compound; method; density [g/cm³]
amorphous Ge19Sb9Te27Se45; an ML model of a learned potential; 4.7
amorphous Al64Mg25Si11 oxide; an ML model of a learned potential; 2.8
amorphous Se55Ta37Y8 oxynitride with 33% N; an ML model of a learned potential; 5.5
amorphous aluminum tantalum silicon oxide (Al0.57Ta0.25Si0.18O1.84); an ML model of a learned potential; 4.2
amorphous Sc63Si22La15 oxide; an ML model of a learned potential; 4.1
amorphous Si63Sr26Ta11 oxynitride with 33% N; an ML model of a learned potential; 3.9
amorphous As-Te (45 at.% Te, balance As); an ML model of a learned potential; 5.3
amorphous SiScTaON (24.6 at.% Si, 6.2 at.% Sc, 5.9 at.% Ta, 43.7 at.% O and 19.6 at.% N); an ML model of a learned potential; 3.7